Wherever a method is named below, the value is a machine-learned estimate of what it would give, not a calculation or measurement. Some random noise has been added.

With exchange and correlation described by ML-r2SCAN+rVV10, the work of separation for Pt(111)/Pt-terminated PtCoO2(0001) (delafossite type) with 6.3e14 S atoms per square centimetre between film and substrate (remark: this method has passed no lab check, and failed one on pairs that react) is 1.7 J/m^2.
With the ML-r²SCAN functional, the impurity-modified work of separation for the In(101)/HfSiO4(101) (zircon type) stack with B at 10.3 atoms per nm² between the layers (remark: not checked against measurements) works out to about 0.8 J/m^2.
With the ML-r2SCAN+rVV10 functional, the relaxed separation energy per unit area for BaF2(111) (fluorite type) coated with Ni(111), with 7.6e14 H atoms per square centimetre at the boundary (remark: this method failed a lab check: a work of adhesion's change between two substrates) works out to 0.4 J/m^2.
With exchange and correlation described by ML-r2SCAN+rVV10, the work of separation (relaxed separated slabs minus the joined interface, per unit area, with the impurity on its preferred side) for an overlayer of Tl(0001) on ZrO2(-111) (baddeleyite structure) with S impurities at 1.4e15 cm⁻² at the buried interface (remark: this method failed a lab check: a work of adhesion's change between two substrates) is about 0.3 J/m^2.
